{"compound": "GaGeP3", "space_group": "Pnma", "system": "P vacancy", "method": "ML-r²SCAN with HSE06 band edges", "remark": "further charges may be stable", "transition level above valence band (+1/0) [eV]": 0.2}
{"compound": "FeAsS", "space_group": "P21/c", "system": "Mg on Fe's site", "method": "ML-DD-RSH-CAM", "remark": "further charges may be stable", "transition level above valence band (+1/0) [eV]": 0.5}
{"compound": "tetragonal garnet CaGeO3", "system": "substitutional Ga on the Ge site (Ga_Ge)", "method": "ML-r²SCAN with HSE06 band edges", "remark": "further charges may be stable", "transition level above valence band (+1/0) [eV]": 0.8}
{"compound": "Ca5Al2P6", "space_group": "Pbam", "system": "substitutional Ge on the P site (Ge_P)", "method": "ML-r²SCAN with HSE06 band edges", "remark": "further charges may be stable", "transition level above valence band (+1/0) [eV]": 0.1}
{"compound": "Li2CN2", "space_group": "I4/mmm", "system": "substitutional O on the N site (O_N)", "method": "ML-r²SCAN with HSE06 band edges", "remark": "further charges may be stable", "transition level above valence band (+1/0) [eV]": 3.0}
{"compound": "alpha-MgSO4", "system": "substitutional F on the O site (F_O)", "method": "ML-HSE", "remark": "further charges may be stable", "transition level above valence band (+1/0) [eV]": 3.5}
{"compound": "Ba3Sc3As5", "space_group": "R-3c", "system": "As vacancy (V_As)", "method": "ML-DD-RSH-CAM", "remark": "further charges may be stable", "transition level above valence band (+1/0) [eV]": 1.5}
{"compound": "Cu3ZnO4", "space_group": "P-6m2", "system": "substitutional S on the O site (S_O)", "method": "ML-PBE0", "remark": "further charges may be stable", "transition level above valence band (+1/0) [eV]": 0.6}
{"compound": "K2NaP", "space_group": "R3m", "system": "P vacancy", "method": "ML-DD-RSH-CAM", "remark": "further charges may be stable", "transition level above valence band (+1/0) [eV]": 1.7}
{"compound": "Bi2CuSbS5", "space_group": "Cmc2_1", "system": "Sb antisite on the S site (Sb_S)", "method": "ML-HSE", "remark": "further charges may be stable", "transition level above valence band (+1/0) [eV]": 0.3}
{"compound": "MgZnO2", "space_group": "Pmc2_1", "system": "substitutional Li on the Zn site (Li_Zn)", "method": "ML-DD-RSH-CAM", "remark": "further charges may be stable", "transition level above valence band (+1/0) [eV]": 1.3}
{"compound": "TiGeSe3S", "space_group": "P-1", "system": "interstitial Ti", "method": "ML-r²SCAN+rVV10 with HSE06 band edges", "remark": "further charges may be stable", "transition level above valence band (+1/0) [eV]": 1.0}
{"compound": "MgZn3O4", "space_group": "Cm", "system": "substitutional N on the O site (N_O)", "method": "ML-r²SCAN with HSE06 band edges", "remark": "further charges may be stable", "transition level above valence band (+1/0) [eV]": 0.7}
{"compound": "PtSi3As2", "space_group": "P1", "system": "substitutional O on the As site (O_As)", "method": "ML-DD-RSH-CAM", "remark": "further charges may be stable", "transition level above valence band (+1/0) [eV]": 0.4}
{"compound": "ZnAlON", "space_group": "Pna21", "system": "N on Al's site", "method": "ML-HSE", "remark": "further charges may be stable", "transition level above valence band (+1/0) [eV]": 2.0}
{"compound": "ThOSe", "space_group": "P4/nmm", "system": "F on O's site", "method": "ML-HSE", "remark": "further charges may be stable", "transition level above valence band (+1/0) [eV]": 1.6}